## Ca₃AsCl₃ [Pm3̄m, cubic], substitutional S on the As site (S_As)
ML-r2SCAN+rVV10 with HSE06 band edges results
remark: further charges may be stable
(+1/0) level relative to the valence band maximum: 2.66 eV

## cubic KMgF₃(100) deposited on tetragonal CuGaS₂(101)
ML-r2SCAN+rVV10 results
remark: this method failed a lab check
work of separation: 0.38 J m⁻²

## β-Ga₂O₃/β-AlGaO₃ (substrate: β-Al₁.₂₅In₀.₅Ga₀.₂₅O₃(2̄01))
an ML model of a dielectric-dependent hybrid + SOC results
remark: this method failed a lab check
conduction band discontinuity ΔE_c (positive if higher in β-AlGaO₃): 0.82 eV

## AlInSb₆Se₆S₆ [P2₁/m, monoclinic]
ML-r2SCAN+rVV10 results
lattice contribution to the thermal conductivity at room temperature (directional average, single isotope per element, r2SCAN + BTE): 0.97 W m⁻¹ K⁻¹

## trigonal Te(101̄0) on top of cubic SrTiO₃(100)
ML-r2SCAN+rVV10 with HSE06 band edges results
valence band discontinuity ΔE_v (positive if higher in Te): 2.19 eV

## BiBa2GeSe4 [I-42m]
ML-r2SCAN+rVV10 results
remark: without LO-TO splitting
ω_max(Γ): 227 1/cm

## LuMn₂CuSiO₇(1 0 1) slab [P1, triclinic]
an ML model of the study of adsorption in HSE06+D4 (starting from r2SCAN's structures) results
adsorption energy E_ads of OH calculated using HSE06 with the D4 dispersion correction: 0.10 eV

## film of Ru(0001) on N-ended Ta₂N(112̄1) (ε-Fe2N structure)
ML-r2SCAN+rVV10 results
remark: this method failed a lab check
work of separation: 3.49 J m⁻²

## Hf3InC2 [P63/mmc], (10-12) surface
ML-r2SCAN meta-GGA results
γ_surf: 2.18 J m⁻²

## β-Al₀.₂₅In₀.₂₅Ga₁.₅O₃/β-AlGaO₃ (substrate: β-AlGaO₃(2̄01))
an ML model of a dielectric-dependent hybrid + SOC results
remark: this method failed a lab check
valence band discontinuity ΔE_v (positive if higher in β-Al₀.₂₅In₀.₂₅Ga₁.₅O₃): 0.40 eV

## Zr3Se [Pnma]
ML-HSE06 hybrid DFT results
estimated band gap: 0.00 eV

## YTi₃Co₂ [Cmcm, orthorhombic]
ML-r2SCAN meta-GGA results
Drude plasma energy ħΩ_p: 2.42 eV

## amorphous Fe56Si44 oxynitride with 22% N
ML-r2SCAN+rVV10 results
remark: a learned potential made the glass
density ρ: 3.81 g/cm³

## BaZrO3 [Pm-3m], interstitial Ba
ML-HSE06 hybrid DFT results
remark: further charges may be stable
(+1/0) level relative to the valence band maximum: 4.38 eV

## Ga₂Hf₂O₇ on a GaSb substrate
ML-r2SCAN with hybrid band edges results
remark: a learned potential made the glass; this method failed a lab check
conduction band discontinuity ΔE_c (positive if higher in Ga₂Hf₂O₇): 1.44 eV

## 1L ZrNCl contacted by NbSe₂
ML-r2SCAN+rVV10 with HSE06 band edges results
remark: this method failed a lab check
n-type barrier height: 1.13 eV